Learned estimates of DFT results for real and hypothetical materials (not first-principles results):

Q: What does ML-r2SCAN with HSE06's shift give for amorphous Ti0.85Si0.15O2 (remark: a learned potential made the glass; this method failed a lab check)?
A: The predicted Tauc gap is 4.10 eV.

Q: What does ML-DFT (r2SCAN) give for SiO2/HfO2 (amorphous, oxide dipole layer with Ca/Ge = 50/50) (remark: a learned potential made the glass; this method failed a lab check; the HfO2 is largely crystalline)?
A: The threshold shift is -0.467 V.

Q: What does ML-DFT (PBEsol) give for the (102) surface plane of LaRuAu2Ga4 [P4/mmm]?
A: The work function is 4.16 eV.

Q: What does ML-DFT (r2SCAN) give for Ge and Pd on each other's sites in KPdGe [P213] (charge: 0)?
A: The energy to exchange two nearby atoms is 1.28 eV.

Q: What does ML-r2SCAN+rVV10 with HSE06 band edges give for the rhombohedral CuAlO2(01-12)/antifluorite Mg2Si(110) interface?
A: The valence offset (film less substrate) is -1.92 eV.

Task: estimate the ML-DFT (r2SCAN) result for amorphous Zn0.64Si0.19Ga0.17O1.275 (remark: a learned potential made the glass).
Answer: static dielectric constant 10.4

Task: estimate the ML-DFT (r2SCAN) result for Ta3Sb on Ge(111).
Answer: interface energy 0.85 J/m²

Q: What does ML-DFT (r2SCAN) give for Dy2MoO6 [C2/c]?
A: The bulk modulus is 130 GPa.